| Compound | Space group | Functional | Result |
|---|---|---|---|
| Re(10-10)/HfS2 monolayer junction | - | ML-r2SCAN+rVV10 | unrelaxed work of adhesion 2.2 J/m2 |
| Zn2WO5 (zinc tungsten oxide) | Cmcm, no. 63 | ML-r²SCAN | high-frequency dielectric constant 4.6 |